Output of a DFT surrogate for materials that may not exist (not simulated directly)

matlockite-structured LaOCl (001)/Pb (111) interface by ML-r²SCAN+rVV10 with HSE06 band edges -> E$_c$ − E$_F$ at the interface 1.47 eV
Sb(0001) on YF3(111) (β-YF3 structure) by ML-r²SCAN+rVV10 with HSE06 band edges -> E$_c$ − E$_F$ at the interface 4.49 eV
Al$_2$O$_3$ (100) (β-gallia type)/RuAl (110) interface by ML-r²SCAN+rVV10 with HSE06 band edges -> E$_c$ − E$_F$ at the interface 2.72 eV
ZrO2-terminated cubic perovskite-structured BaZrO$_3$ (001)/La (111) interface by ML-r²SCAN+rVV10 with HSE06 band edges -> E$_c$ − E$_F$ at the interface 0.31 eV
GeO$_2$ (101) (rutile type)/Au (001) interface by ML-r²SCAN+rVV10 with HSE06 band edges -> E$_c$ − E$_F$ at the interface 0.64 eV
Sr-terminated orthorhombic perovskite-structured SrSnO$_3$ (010)/Pb (111) interface by ML-r²SCAN+rVV10 with HSE06 band edges -> E$_c$ − E$_F$ at the interface 0.58 eV
In$_2$O$_3$ (01$\bar{1}$2) (corundum type)/Ta (110) interface by ML-r²SCAN+rVV10 with HSE06 band edges -> E$_c$ − E$_F$ at the interface -0.66 eV
Ba(110) on Y2SiO5(001) (X2 oxyorthosilicate structure) by ML-r²SCAN+rVV10 with HSE06 band edges -> E$_c$ − E$_F$ at the interface 1.73 eV
fluorite-structured CeO$_2$ (111)/Ag (111) interface by ML-r²SCAN+rVV10 with HSE06 band edges -> E$_c$ − E$_F$ at the interface 0.84 eV
rhombohedral perovskite-structured LaAlO$_3$ (11$\bar{2}$0)/Tl (0001) interface by ML-r²SCAN+rVV10 with HSE06 band edges -> E$_c$ − E$_F$ at the interface 1.27 eV
pseudobrookite-structured Ta$_3$N$_5$ (110)/Cu$_3$Au (111) interface by ML-r²SCAN+rVV10 with HSE06 band edges -> E$_c$ − E$_F$ at the interface 0.40 eV
Be(0001) on In2O3(110) (bixbyite structure) by ML-r²SCAN+rVV10 with HSE06 band edges -> E$_c$ − E$_F$ at the interface -0.44 eV